Estimates, from a fitted model

# ML-estimated rigidity [GPa]; ML-estimated energy of formation [eV/atom]; ML-estimated elastic modulus [gigapascals]; ML-estimated volume per atom [Å³]; ML-estimated bulk modulus [GPa]
Ti0.99Hf0.01 is 46.5 -0.03 121 17.70 110
PrGd3Cd is 20.5 -0.21 52 31.0 39
Hf6AlSiC4 is 130 -0.95 305 14.58 180
Li0.2Na0.8Br is 11.9 -1.86 29.3 25.8 21
Ga2Mn3 is 61 -0.19 154 14.02 110
PrSn2Cl11 is 6.8 -1.53 17.8 30.0 14
SrMn0.4Fe0.6O2.62 (Pm-3m) is 73 -2.50 183 12.36 140
VPS4 is 15.7 -0.64 40.1 21.1 24
Sr(HS)2 is 10.6 -1.10 26.7 20.2 21
Yb2SrAl2O7 is 98 -3.57 251 11.19 170
Al0.8Co6.32Ti0.0352W0.8448 is 99 -0.09 261 11.57 210
Nb2AlN is 112 -0.85 282 13.78 200
DyMg2CrSi2O9 is 80 -3.18 200 10.90 150
K2CaAs12 is 13.1 -0.32 32.7 27.4 22
Tb2Ga8Ni is 46.3 -0.52 120 18.03 80
Hf2Pd3 is 43.3 -0.82 124 17.15 160